Machine-learning estimates, not calculations

estimated r2SCAN+rVV10 predicts that Pm-3m RbCaF3(100) on Cmcm CaPtO3(001) has a work of separation of 1.16 J/m². estimated r2SCAN+rVV10 predicts that a film of SrPd₅(10-10) [P6/mmm] on Mg₄Nb₂O₉(0001) [P-3c1] (remark: this method failed a lab check: work of separation) has a work of separation of 1.14 J/m². estimated r2SCAN+rVV10 gives P-3m1 CaMg2As2(0001) on Fm-3m NaCl(110) a work of separation of 0.45 J/m². estimated r2SCAN+rVV10 predicts that R-3m RbTmO2(10-14) on Fd-3m Ca2Nb2O7(110) has a work of separation of 0.97 J/m². estimated r2SCAN+rVV10 gives a film of SiTe₂(0001) [P-3m1] on AgI(100) [F-43m] (remark: this method failed a lab check: work of separation) a work of separation of 0.3 J/m². estimated r2SCAN+rVV10 predicts that a film of Sr₂Nb₅O₉(001) [P4/mmm] on TmIn₃(100) [Pm-3m] has a work of separation of 1.33 J/m². estimated r2SCAN+rVV10 gives a film of CdTe(111)A [F-43m] on Rb₂O(111) [Fm-3m] a work of separation of 0.84 J/m². estimated r2SCAN+rVV10 predicts that P6/mmm TaB2(0001) on P6/mmm MgB2(10-10) has a work of separation of 5.55 J/m². estimated r2SCAN+rVV10 predicts that Al(001) deposited on W5Si3-type Mo₅Si₃(101) (remark: this method has passed no lab check, and failed one on pairs that react) has a work of separation of 3.34 J/m². estimated r2SCAN+rVV10 predicts that a film of LiTl(100) [Pm-3m] on Na₂PtO₂(001) [Immm] (remark: this method failed a lab check: work of separation) has a work of separation of 1 J/m². estimated r2SCAN+rVV10 predicts that a film of Sc₅Si₃(10-10) [P6₃/mcm] on Pt₂Si₃(10-10) [P6₃/mmc] has a work of separation of 3.1 J/m². estimated r2SCAN+rVV10 gives a film of HfGe₂(001) [Cmcm] on TaRu(111) [P4/mmm] a work of separation of 3.73 J/m². estimated r2SCAN+rVV10 predicts that a film of Sb₂S₃(100) [Pnma] on Rb₂S(110) [Fm-3m] has a work of separation of 0.55 J/m². estimated r2SCAN+rVV10 gives Ni(111) deposited on pseudobrookite-type Ta₃N₅(011) (remark: this method failed its lab check) a work of separation of 1.99 J/m². estimated r2SCAN+rVV10 gives a film of TiSi₂(001) [Fddd] on AlTi₄N₃(0001) [P6₃/mmc] a work of separation of 4.5 J/m². estimated r2SCAN+rVV10 gives a film of Mo₅Si₃(100) [I4/mcm] on CaO(100) [Fm-3m] (remark: this method failed a lab check: work of separation) a work of separation of 1.78 J/m². estimated r2SCAN+rVV10 predicts that a film of AuSn₄(001) [Ccce] on ZnCl₂(110) [Pna2₁] (remark: this method failed a lab check: work of separation) has a work of separation of 0.4 J/m². estimated r2SCAN+rVV10 predicts that a film of TaAs₂(20-1) [C2/m] on Rb₂O(111) [Fm-3m] (remark: this method failed a lab check: work of separation) has a work of separation of 0.64 J/m². estimated r2SCAN+rVV10 predicts that a film of Rh(100) [Fm-3m] on Sr₂ZnN₂(001) [I4/mmm] (remark: this method failed a lab check: work of separation) has a work of separation of 1.95 J/m². estimated r2SCAN+rVV10 predicts that a film of SrTl(100) [Pm-3m] on Nb₃B₄(001) [Immm] has a work of separation of 2.45 J/m². estimated r2SCAN+rVV10 gives a film of PdSi(011) [Pnma] on ZrO₂(001) [P4₂/nmc] (remark: this method failed a lab check: work of separation) a work of separation of 1.37 J/m². estimated r2SCAN+rVV10 gives a film of NbP(101) [I4₁md] on GeSe(100) [Pnma] (remark: this method failed a lab check: work of separation) a work of separation of 1.31 J/m². estimated r2SCAN+rVV10 gives a film of Hf₅Te₄(110) [I4/m] on GdGaO₃(001) [Pnma] (remark: this method failed a lab check: work of separation) a work of separation of 1.27 J/m². estimated r2SCAN+rVV10 gives a film of HoHg(111) [Pm-3m] on TiSi₂(001) [Cmcm] a work of separation of 2.41 J/m².